Approximate values: calculated results with some random noise added.

System: the a-ZrO2–Re3Ru interface (remark: a learned potential made the glass); functional: approximate r²SCAN; unrelaxed work of separation: 2.98 J/m².
As for crystalline ScZrN2 on amorphous HfO2 with 7 O/nm² between them (remark: a learned potential made the glass), the unrelaxed work of separation with approximate r²SCAN comes out at about 5.4 J/m².
Based on approximate r2SCAN+rVV10, the unrelaxed work of separation for monolayer SnSe2 on WSi2(110) (remark: the sheet didn't stay whole) is estimated at about 1.85 J/m².
The approximate r²SCAN prediction for the unrelaxed work of separation of crystalline PtRh on amorphous Al2O3 with 7 O/nm² between them (remark: a learned potential made the glass) is 1.57 J/m².
In this work, the unrelaxed work of separation for the a-HfO2–Ti3Ba interface (remark: a learned potential made the glass) at the approximate r²SCAN level is about 2.42 J/m².
The approximate r2SCAN+rVV10 value of the unrelaxed work of separation for a Mo (100) contact to ML GaSe (remark: the sheet didn't stay whole) is 5.3 J/m².
Q: What is the approximate r2SCAN+rVV10 unrelaxed work of separation for a V (100) contact to ML SnSe (remark: the sheet didn't stay whole)? A: about 4.10 J/m².
The short answer is that the approximate r²SCAN unrelaxed work of separation for crystalline Mo3VC4 on amorphous Al2O3 (remark: a learned potential made the glass) is about 0.59 J/m².
In the case of crystalline Ti3ZrN4 on amorphous Al2O3 with 4.5 O/nm² between them (remark: a learned potential made the glass), the unrelaxed work of separation from approximate r²SCAN is 3.6 J/m².
Using approximate r2SCAN+rVV10, we find that the unrelaxed work of separation for a NiTe2 contact to ML ZrSe3 is 0.60 J/m².
